CaV<sub>2</sub>B<sub>2</sub>O<sub>9</sub> (Immm, #71); ML-r²SCAN+SOC; spin splitting of the conduction band 0.0 meV
KNaLa2Cl8 (P2/m); ML-r²SCAN+SOC; spin splitting of the conduction band 0.0 meV
Si<sub>5</sub>H<sub>12</sub>N<sub>8</sub>O<sub>8</sub> (P222<sub>1</sub>, #17); ML-r²SCAN+SOC; spin splitting of the conduction band 0.0 meV
CaP<sub>2</sub>O<sub>6</sub> (C2/m, #12); ML-r²SCAN+SOC; spin splitting of the conduction band 0.0 meV
In6IBr5 (C2/m); ML-r²SCAN+SOC; spin splitting of the conduction band 0.0 meV
Cs<sub>2</sub>BNb<sub>6</sub>O<sub>3</sub>Br<sub>15</sub> (P-31c, #163); ML-r²SCAN+SOC; spin splitting of the conduction band 0.0 meV
IrIBr<sub>2</sub> (C2/m, #12); ML-r²SCAN+SOC; spin splitting of the conduction band 0.0 meV
Sr<sub>2</sub>ScO<sub>3</sub>F (P4/nmm, #129); ML-r²SCAN+SOC; spin splitting of the conduction band 0.0 meV
FrNa<sub>2</sub>P (Pmmn, #59); ML-r²SCAN+SOC; spin splitting of the conduction band 0.0 meV
Ca<sub>4</sub>Ti<sub>3</sub>SnTe<sub>4</sub>O<sub>24</sub> (P-1, #2); ML-r²SCAN+SOC; spin splitting of the conduction band 0.0 meV
Mg23Zn8WTe32 (P-42m); ML-r²SCAN+SOC; spin splitting of the conduction band 0.1 meV
Ag₂TlPSe₄ (I4̄2m, No. 121); ML-r²SCAN+SOC; spin splitting of the conduction band 8.6 meV
Na8OBr3Cl3 (P-1); ML-r²SCAN+SOC; spin splitting of the conduction band 0.0 meV
RaTaH<sub>7</sub> (P2<sub>1</sub>, #4); ML-r²SCAN+SOC; spin splitting of the conduction band 12.4 meV
YScBrCl<sub>2</sub> (C2/m, #12); ML-r²SCAN+SOC; spin splitting of the conduction band 0.0 meV
RbAlF<sub>4</sub> (P4/mbm, #127); ML-r²SCAN+SOC; spin splitting of the conduction band 0.0 meV
Pb<sub>6</sub>LaO<sub>7</sub>Cl (C2/m, #12); ML-r²SCAN+SOC; spin splitting of the conduction band 0.0 meV
SrMoInTe<sub>3</sub> (P2<sub>1</sub>/m, #11); ML-r²SCAN+SOC; spin splitting of the conduction band 0.0 meV
Sr<sub>4</sub>BaAu<sub>2</sub>O<sub>8</sub> (I4/mmm, #139); ML-r²SCAN+SOC; spin splitting of the conduction band 0.0 meV
C<sub>10</sub>H<sub>8</sub>N<sub>2</sub>O (P-1, #2); ML-r²SCAN+SOC; spin splitting of the conduction band 0.0 meV
BaGe<sub>4</sub>O<sub>9</sub> (P321, #150); ML-r²SCAN+SOC; spin splitting of the conduction band 0.0 meV
MgAgP (F-43m, #216); ML-r²SCAN+SOC; spin splitting of the conduction band 0.0 meV
La2YAuTe5 (Cmc21); ML-r²SCAN+SOC; spin splitting of the conduction band 3.6 meV
LaYSi<sub>2</sub>O<sub>7</sub> (Pm, #6); ML-r²SCAN+SOC; spin splitting of the conduction band 0.5 meV
Li<sub>2</sub>SrSiS<sub>4</sub> (I-42m, #121); ML-r²SCAN+SOC; spin splitting of the conduction band 0.0 meV
Ca<sub>11</sub>InSb<sub>9</sub> (Iba2, #45); ML-r²SCAN+SOC; spin splitting of the conduction band 3.5 meV
CdBeS<sub>2</sub> (P-4m2, #115); ML-r²SCAN+SOC; spin splitting of the conduction band 0.0 meV
YCuSeS (R-3m); ML-r²SCAN+SOC; spin splitting of the conduction band 0.0 meV
Si<sub>14</sub>H<sub>15</sub>N<sub>3</sub>O (P2<sub>1</sub>, #4); ML-r²SCAN+SOC; spin splitting of the conduction band 0.0 meV
BaCaBi<sub>2</sub>F<sub>10</sub> (P2<sub>1</sub>, #4); ML-r²SCAN+SOC; spin splitting of the conduction band 82.3 meV
CeTa<sub>6</sub>Ti<sub>3</sub>O<sub>23</sub> (P-4, #81); ML-r²SCAN+SOC; spin splitting of the conduction band 6.3 meV
ZrBe<sub>3</sub>Te<sub>3</sub>S<sub>2</sub> (P2<sub>1</sub>, #4); ML-r²SCAN+SOC; spin splitting of the conduction band 0.2 meV